Compound, Space group, Theory, Electron density-of-states effective mass [m0]
GdV(PF4)2, C2, ML-r²SCAN+U, 9.2
SbBiO3, Pnma, ML-r²SCAN+U, 1.28
orthorhombic MnTlCsBr4, "P2_12_12_1, #19", ML-r²SCAN+U+rVV10, 3.9
monoclinic GaInAg2Te2S2, "C2, #5", ML-r²SCAN+rVV10, 0.114
Cs3TlMo2O8, P-3m1, ML-r²SCAN, 6.6
orthorhombic Ca2SiTe4, "Ama2, #40", ML-r²SCAN+rVV10, 0.38
monoclinic AuPtF6, "C2/c, #15", ML-r²SCAN, 10.5
orthorhombic EuBr2 (europous bromide), "Pbcn, #60", ML-r²SCAN+rVV10, 0.35
BaMoO4, P21/c, ML-r²SCAN, 8.1
rhombohedral LaSbO3, "R-3, #148", ML-r²SCAN, 3.0
Cd2POF5, C2/m, ML-r²SCAN, 0.76
SiBiSe3S2, C2, ML-r²SCAN+rVV10, 1.50
hexagonal AlMnNd3S7, "P6_3, #173", ML-r²SCAN, 4.7
monoclinic In2Tl3BH6O12, "Cc, #9", ML-r²SCAN+rVV10, 0.34
monoclinic AmSnKF6, "P2_1/m, #11", ML-r²SCAN, 14.2
H17RhC13O4F5, P-1, ML-r²SCAN, 10.4
triclinic Nb2AcLi2Rb4O2F13, "P-1, #2", ML-r²SCAN, 17.2
rhombohedral NiRa4O6, "R-3c, #167", ML-r²SCAN+U, 9.1
Na3CuTe3Br5, Cmc21, ML-r²SCAN+rVV10, 2.61
rhombohedral Ca3Li3IO8, "R-3m, #166", ML-r²SCAN, 0.57
K5Np2Fe3O14, P-1, ML-r²SCAN+U, 11.8
triclinic AgBi3O10V2, "P1, #1", ML-r²SCAN, 3.7
monoclinic C6H5OBr, "P2_1, #4", ML-r²SCAN+rVV10, 5.5
trigonal AgSbWO6, "P-31c, #163", ML-r²SCAN, 1.28